Wherever a method is named below, the value is a machine-learned estimate of what it would give, not a calculation or measurement. Some random noise has been added.

The ML-r2SCAN data give the interfacial segregation energy for interstitial Hf at the interface of Si(110) with an overlayer of Cd (remark: an idealized interface) as -2.13 eV.
The ML-HSE06 number for the binding energy of an extra Cl atom on the monolayer immediately neighbouring an extra Fe atom on the monolayer in monolayer MoSe2 (remark: all defects neutral) is about 2.89 eV.
The predicted association energy (energy released on pairing, with all species neutral) for the 1NN complex of an extra F atom between lattice sites with the vanadium interstitial in GaSb, using ML-HSE06, is 1.7 eV.
The predicted segregation energy (minimum dopant energy over interface sites minus its energy within the semiconductor) for an interface between La3In (relaxed from COD 1538828) and Si(001) containing Sb on a host lattice site (remark: an idealized interface), using ML-r2SCAN, is -1.0 eV.
For the first-neighbour pair formed by Nb at an interstitial site and a vacancy on the O sublattice in LaAlO3, the binding energy (drop in energy from two distant neutral defects to one neutral pair) expected from ML-HSE06 is 2.55 eV.
Our ML-r2SCAN estimate of the solute segregation energy (energy with the dopant at its preferred interface site less that with it in the semiconductor) for Te on a host lattice site sitting between the TiB film and the Si(110) surface (remark: an idealized interface) is -2.0 eV.
Property: attachment energy (one extra neutral interstitial joining a neutral cluster, positive if bound); system: Li at an interstitial site held at the Be2V complex in germanium; ML-HSE06 value: about 2.0 eV.
Turning to Si with a single Pd atom replacing Si sitting right next to a substitutional Nb atom, the ML-HSE06 neutral-pair binding energy (positive when the pair is more stable than its separate neutral parts) amounts to 1.7 eV.
The ML-HSE06 value of the defect-pair binding energy for a substitutional Bi atom in the first coordination shell of one Li atom in place of a host Ge atom in Ge (remark: all defects neutral) is 1.7 eV.
For the complex binding energy (sum of the two neutral formation energies minus that of the neutral pair) of zircon, ZrSiO4 containing substitutional Au on the Zr site and interstitial S as nearest neighbours, ML-HSE06 yields about 3.2 eV.
Modelling one Hf atom in an interstitial position at the interface of Si(110) with an overlayer of VSi2 (remark: an idealized interface) with ML-r2SCAN, one finds that the interface segregation energy (lowest-energy interface site minus semiconductor bulk site) is -3.1 eV.
Entry for interstitial Cl at the boundary between SiGe(001) and a film of Eu (remark: an idealized interface): ML-r2SCAN minimum segregation energy (interface minus semiconductor interior, at the most favourable site) = -7.38 eV.
In the case of the RuAl(110)/IrO2(110) (rutile structure) interface with Cl at 0.80 monolayer coverage (remark: not checked against measurements), the work of separation (relaxed, with the impurity staying on whichever surface gives the lower energy) from ML-r2SCAN is 1.5 J/m2.
